Estimated by a model fitted to DFT

1. NbAs(001) [I4₁md] on an AlInN₂(010) [Pmc2₁] [wurtzite (10-10)] substrate: ML-r2SCAN+rVV10 (remark: this method failed a lab check: work of separation) ideal work of separation 3.4 J/m^2
2. Pbcn W2C(101) on I4/mmm WSi2(101): ML-r2SCAN+rVV10 ideal work of separation 3.93 J/m^2
3. Bi(0001) [R3̄m] on a K₂O(111) [Fm3̄m] substrate: ML-r2SCAN+rVV10 (remark: this method failed a lab check: work of separation) ideal work of separation 0.42 J/m^2
4. PtAl(110) [P2₁3] on an InAs(110) [F4̄3m] substrate: ML-r2SCAN+rVV10 (remark: this method failed a lab check: work of separation) ideal work of separation 1.68 J/m^2